Machine-learning estimates, not calculations

HfZrO4 (space group Pc), C on Zr's site next to Re on Hf's site, an ordered alloy | ML-estimated DFT-HSE06 | binding energy (positive if they attract) (between neutral defects) 0.58 eV
ferroelectric orthorhombic HfO2, pair made of Hf-site Na and Hf-site Ti | ML-DFT-HSE06 | binding energy (positive if they attract) (Na_Hf(-3) + Ti_Hf(0) → Na_Hf–Ti_Hf(-3)) 0.4 eV
Si-I, pair made of interstitial F and interstitial Na | ML-estimated DFT-HSE06 | binding energy (positive if they attract) (F_i(-1) + Na_i(+1) → F_i–Na_i(0)) 0.82 eV